Estimated by a model fitted to DFT

RuO2(100)/cubic CdSe(100) stack by ML-r2SCAN+rVV10 (remark: this method failed a lab check: work of separation) -> ideal work of separation 0.52 J m⁻²
Zr2Si(101)/ZnGa2Se4(100) stack by ML-r2SCAN+rVV10 (remark: this method failed a lab check: work of separation) -> ideal work of separation 1.76 J m⁻²
R-3c LaCuO3(11-20) on F-43m ErAuSn(110) by ML-r2SCAN+rVV10 (remark: this method failed a lab check: work of separation) -> ideal work of separation 3.62 J m⁻²
HfH2(101)/ZrS(001) stack by ML-r2SCAN+rVV10 -> ideal work of separation 0.97 J m⁻²
Ge2ON2(010)/MgV2O6(10-1) stack by ML-r2SCAN+rVV10 -> ideal work of separation 1.1 J m⁻²
Fd-3m LaNi2(110) on Fm-3m ZrO2(110) by ML-r2SCAN+rVV10 (remark: this method failed a lab check: work of separation) -> ideal work of separation 2.01 J m⁻²
I4/mmm Pt2Si(100) on P42/mnm CrO2(110) by ML-r2SCAN+rVV10 -> ideal work of separation 1.38 J m⁻²
YOF(0001)/CaZnF4(101) stack by ML-r2SCAN+rVV10 -> ideal work of separation 0.67 J m⁻²
HoTl(111)/6H SiC(0001)B stack by ML-r2SCAN+rVV10 (remark: this method failed a lab check: work of separation) -> ideal work of separation 3.68 J m⁻²
ZrAl3(001)/ThP(100) stack by ML-r2SCAN+rVV10 -> ideal work of separation 2.28 J m⁻²
Im-3m Li(100) on Pm-3m Ti3AlN(111) by ML-r2SCAN+rVV10 -> ideal work of separation 1.94 J m⁻²
Fm-3m HfB12(100) on R-3c InF3(10-14) by ML-r2SCAN+rVV10 (remark: this method failed a lab check: work of separation) -> ideal work of separation 2.19 J m⁻²